Surrogate-model predictions for possibly hypothetical materials (not simulated directly).

PtTe2(0001) on a MgTe2O5(010) substrate | ML-r2SCAN+rVV10 (remark: this method failed a lab check) | interfacial work of separation 0.29 J/m^2
tetragonal YSi2(001) on a BaSnO3(100) substrate | ML-r2SCAN+rVV10 (remark: this method failed a lab check) | interfacial work of separation 2.15 J/m^2
GeF2(101) on a trigonal SiO2(10-10) substrate, fit 2 | ML-r2SCAN+rVV10 (remark: this method failed a lab check) | interfacial work of separation 2.16 J/m^2
F-43m BN(110) on Pnma YScO3(110) | ML-r2SCAN+rVV10 (remark: this method failed a lab check) | interfacial work of separation 2.09 J/m^2
Mg(0001) on a SrZn2P2(0001) substrate, fit 2 | ML-r2SCAN+rVV10 (remark: this method failed a lab check) | interfacial work of separation 0.91 J/m^2
Ti3SiC2(0001) on a GaSb(110) substrate | ML-r2SCAN+rVV10 (remark: this method failed a lab check) | interfacial work of separation 2.79 J/m^2
Tc(0001) on a Ta5Si3(110) substrate | ML-r2SCAN+rVV10 (remark: this method failed a lab check) | interfacial work of separation 5.18 J/m^2
TiAl(101) on a SrTiO3(110) substrate | ML-r2SCAN+rVV10 (remark: this method failed a lab check) | interfacial work of separation 2.05 J/m^2
Cu2SnTe3(101) on a ScAl3(111) substrate | ML-r2SCAN+rVV10 (remark: this method failed a lab check) | interfacial work of separation 1.38 J/m^2
Ca3VN3(001) on an YCuS2(001) substrate | ML-r2SCAN+rVV10 (remark: this method failed a lab check) | interfacial work of separation 1.17 J/m^2
LaCuOS(102) on an Au(100) substrate, fit 2 | ML-r2SCAN+rVV10 (remark: this method failed a lab check) | interfacial work of separation 1.27 J/m^2
BeO(10-10) on a ThSiO4(110) substrate | ML-r2SCAN+rVV10 (remark: this method failed a lab check) | interfacial work of separation 1.05 J/m^2
Mg(0001) on a Sr2TiO4(001) substrate | ML-r2SCAN+rVV10 (remark: this method failed a lab check) | interfacial work of separation 0.82 J/m^2
Fm-3m Rh(110) on P63/mmc Ta2AlC(0001) | ML-r2SCAN+rVV10 (remark: this method failed a lab check) | interfacial work of separation 5.94 J/m^2
Mo3Ga(100) on a BaSnO3(100) substrate | ML-r2SCAN+rVV10 (remark: this method failed a lab check) | interfacial work of separation 2.88 J/m^2
cubic La2O3(110) on a TiO2(110) [P4_2/mnm] substrate | ML-r2SCAN+rVV10 (remark: this method failed a lab check) | interfacial work of separation 1.38 J/m^2
PdCu3(111) on a PtSe2(0001) substrate | ML-r2SCAN+rVV10 (remark: this method failed a lab check) | interfacial work of separation 1.36 J/m^2
Cu2GeS3(010) on a Mg3NF3(100) substrate | ML-r2SCAN+rVV10 (remark: this method failed a lab check) | interfacial work of separation 0.81 J/m^2
LaBr3(11-20) on a HgPo(100) substrate | ML-r2SCAN+rVV10 (remark: this method failed a lab check) | interfacial work of separation 0.22 J/m^2
Fd-3m LaMg2(111) on P-3m1 SrMg2As2(0001) | ML-r2SCAN+rVV10 (remark: this method failed a lab check) | interfacial work of separation 1.23 J/m^2
cubic C(111) on a Be(0001) substrate | ML-r2SCAN+rVV10 (remark: this method failed a lab check) | interfacial work of separation 5.47 J/m^2
CaMg2As2(0001) on a MgTe2(110) substrate | ML-r2SCAN+rVV10 (remark: this method failed a lab check) | interfacial work of separation 0.65 J/m^2
ZrPtGe(100) on a trigonal Si3N4(10-10) substrate | ML-r2SCAN+rVV10 (remark: this method failed a lab check) | interfacial work of separation 3.58 J/m^2
Zr5Al3C(10-11) on an Au(110) substrate, fit 2 | ML-r2SCAN+rVV10 (remark: this method failed a lab check) | interfacial work of separation 3.68 J/m^2